Surrogate-model predictions

According to estimated r2SCAN+rVV10, Fddd TiGe₂(010) grown on R3̄m TlSbTe₂(0001) (remark: this method failed a lab check: work of separation) has an ideal work of separation of 0.54 J/m2. At the estimated r2SCAN+rVV10 level, P4/mmm TiAlN₂(110) [rock salt (100)] grown on F4̄3m CdS(110) (remark: this method failed a lab check: work of separation) shows an ideal work of separation of 0.74 J/m2. According to estimated r2SCAN+rVV10, Fm-3m LaS(100) on Pm-3m Ni3Si(110) has an ideal work of separation of 2.59 J/m2. At the estimated r2SCAN+rVV10 level, Fd3̄m Bi₂Ru₂O₇(110) grown on P4̄m2 AlInP₂(100) [zincblende (110)] (remark: this method failed a lab check: work of separation) shows an ideal work of separation of 1.81 J/m2. According to estimated r2SCAN+rVV10, Pnnm OsAs2(010) on F-43m ZnSe(110) has an ideal work of separation of 1.22 J/m2. At the estimated r2SCAN+rVV10 level, Cmcm YSi(010) on R3m InGaZnO4(11-20) (remark: this method failed a lab check: work of separation) shows an ideal work of separation of 2.66 J/m2. According to estimated r2SCAN+rVV10, P6̄2m Pt₂Ge(101̄1) grown on Pm3̄m Ni₃Si(100) has an ideal work of separation of 3.93 J/m2. According to estimated r2SCAN+rVV10, C2/m TaSb₂(101̄) grown on Pm3̄m ThTe(111) has an ideal work of separation of 2.33 J/m2. According to estimated r2SCAN+rVV10, P6̄m2 ZrTe(101̄0) grown on Pbca PdS₂(001) (remark: this method failed a lab check: work of separation) has an ideal work of separation of 0.4 J/m2. At the estimated r2SCAN+rVV10 level, P6/mmm LaCu₂(0001) grown on Fm3̄m KCl(100) (remark: this method failed a lab check: work of separation) shows an ideal work of separation of 0.32 J/m2. At the estimated r2SCAN+rVV10 level, C2/m TaSb₂(001) grown on P4̄m2 InGaSb₂(100) [zincblende (110)] (remark: this method failed a lab check: work of separation) shows an ideal work of separation of 1.5 J/m2. According to estimated r2SCAN+rVV10, P6/mmm LaGa₂(101̄1) grown on I4₁md NbP(101) has an ideal work of separation of 2.19 J/m2.